Estimates from a network trained on simulations (not first-principles results).

At the ML-BEEF-vdW, on RPBE's structures level, the orthorhombic zirconium osmium hydride ZrOsH3 (101) surface (Cmcm, #63) shows an adsorption energy of CO by BEEF-vdW of -1.66 eV.
At the ML model of the study of adsorption in HSE06 (starting from r²SCAN's structures) level, the triclinic Fe-Sn-Ir-Ru compound Fe2SnIrRu2 (014) surface (P-1, #2) shows an adsorption energy of H by HSE06 of -0.84 eV.
At the ML-BEEF-vdW, on RPBE's structures level, the (0001) surface of Li2Pt2Mn (R-3m) shows an adsorption energy of O by BEEF-vdW of -0.04 eV.
According to ML-RPBE, the (10-10) surface of Y3ZrN2 (P63/mmc) has an adsorption energy of O by RPBE of -3.41 eV.
At the ML-RPBE level, the tetragonal Zr-Pd compound ZrPd5 (103) surface (P4/mmm, #123) shows an adsorption energy of OOH by RPBE of 2.61 eV.
According to ML-RPBE, the (100) surface of CaRu2 (Fd-3m) has an adsorption energy of O by RPBE of -1.28 eV.
At the ML-RPBE level, the orthorhombic Nd-Mg-Ni compound NdMg5Ni (010) surface (Pnma, #62) shows an adsorption energy of O by RPBE of -2.28 eV.
According to ML-r2SCAN, the (110) surface of MgCd2ZnTe4 (I-4) has an adsorption energy of O by r2SCAN of 1.01 eV.
At the ML-RPBE level, the monoclinic nickel gold germanide NiAuGe2 (11-1) surface (P21/m, #11) shows an adsorption energy of H by RPBE of 0.14 eV.
At the ML-RPBE level, the monoclinic Sn4TeS3 (010) surface (Pm, #6) shows an adsorption energy of Cl by RPBE of -0.05 eV.
At the ML-RPBE level, the (110) face of tetragonal AgGaO2 (silver gallate) (I-42d, #122) shows an adsorption energy of N by RPBE of 2.64 eV.
According to ML-RPBE, the (114) surface of Cr3Pt4Ga (I4/mmm) has an adsorption energy of CO by RPBE of -1.36 eV.
According to an ML model of the study of adsorption in HSE06 (starting from r²SCAN's structures), the monoclinic Zr-Ir-Be compound Zr2Ir2Be (11-1) surface (C2/c, #15) has an adsorption energy of H by HSE06 of -0.95 eV.
According to an ML model of the study of adsorption in HSE06 (starting from r²SCAN's structures), the cubic V-Mn-Ir compound VMn2Ir (311) surface (Fm-3m, #225) has an adsorption energy of H2O by HSE06 of -0.77 eV.
According to an ML model of the study of adsorption in HSE06+D4 (starting from r²SCAN's structures), the triclinic radium magnesium zinc oxide Ra8MgZn7O16 (1-12) surface (P-1, #2) has an adsorption energy of O by HSE06+D4 of 1.96 eV.
At the ML model of the study of adsorption in HSE06+D4 (starting from r²SCAN's structures) level, the tetragonal Hf-Rh-Pd compound Hf8RhPd3 (112) surface (P4/mmm, #123) shows an adsorption energy of H by HSE06+D4 of -1.25 eV.
At the ML model of the study of adsorption in HSE06+D4 (starting from r²SCAN's structures) level, the orthorhombic Ba2SnSe2S2 (100) surface (Ama2, #40) shows an adsorption energy of S by HSE06+D4 of 0.40 eV.
According to an ML model of the study of adsorption in HSE06+D4 (starting from r²SCAN+rVV10's structures), the trigonal Re-Au-Bi-Mg compound ReAu5Bi3Mg9 (10-11) surface (P-3, #147) has an adsorption energy of O by HSE06+D4 of -0.83 eV.
According to ML-RPBE, the orthorhombic CoSi4Ge (100) surface (Fmmm, #69) has an adsorption energy of H by RPBE of -0.27 eV.
At the ML model of the study of adsorption in HSE06+D4 (starting from r²SCAN's structures) level, the hexagonal Zr5CSe3 (10-10) surface (P63/mcm, #193) shows an adsorption energy of N by HSE06+D4 of -2.18 eV.
According to ML-RPBE, the (11-20) surface of Pd2Mn3Co (P-3m1) has an adsorption energy of OH by RPBE of -0.68 eV.
According to ML-r2SCAN, the monoclinic gallium germanide Ga5Ge2 (001) surface (P21, #4) has an adsorption energy of CO by r2SCAN of -0.33 eV.
According to an ML model of the study of adsorption in HSE06+D4 (starting from r²SCAN's structures), the cubic Fe-Co-Al compound Fe3CoAl4 (110) surface (Im-3m, #229) has an adsorption energy of CO by HSE06+D4 of -2.29 eV.
According to an ML model of the study of adsorption in HSE06+D4 (starting from r²SCAN's structures), the tetragonal bismuth zinc selenide BiZn3Se4 (102) surface (I-42m, #121) has an adsorption energy of S by HSE06+D4 of 0.05 eV.
According to ML-RPBE, the tetragonal Pd-Pt-Cu compound PdPt12Cu3 (310) surface (P4/mmm, #123) has an adsorption energy of S by RPBE of -1.63 eV.
At the ML-RPBE level, the hexagonal zirconium niobium boride ZrNbB4 (11-22) surface (P6/mmm, #191) shows an adsorption energy of CO by RPBE of -1.26 eV.
According to ML-RPBE, the orthorhombic barium bismuth arsenide Ba2BiAs2 (151) surface (Cmmm, #65) has an adsorption energy of C by RPBE of 3.97 eV.
At the ML-RPBE level, the (110) surface of In2GeO (I-42d) shows an adsorption energy of O by RPBE of 0.66 eV.
At the ML-r2SCAN level, the monoclinic Ti3Rh2AuBN2 (001) surface (P2/m, #10) shows an adsorption energy of F by r2SCAN of 0.25 eV.
At the ML-r2SCAN level, the rhombohedral ZrScClF (0001) surface (R-3m, #166) shows an adsorption energy of H by r2SCAN of -0.13 eV.
According to ML-r2SCAN, the orthorhombic Gd-Co-Ga compound GdCoGa4 (010) surface (Cmcm, #63) has an adsorption energy of OOH by r2SCAN of 2.26 eV.
At the ML model of the study of adsorption in HSE06+D4 (starting from r²SCAN's structures) level, the cubic Ni-Au-Sn compound Ni2AuSn (111) surface (Fm-3m, #225) shows an adsorption energy of N by HSE06+D4 of 1.02 eV.